| crystal | space group | functional | birefringence at long wavelengths |
|---|---|---|---|
| β-sodium monouranate | Pbca | ML-r2SCAN shifted to the HSE06 gap + spin-orbit coupling | 0.0239 |
| FrScO<sub>2</sub> | P6<sub>3</sub>/mmc | ML-r2SCAN shifted to the HSE06 gap + spin-orbit coupling | 0.054 |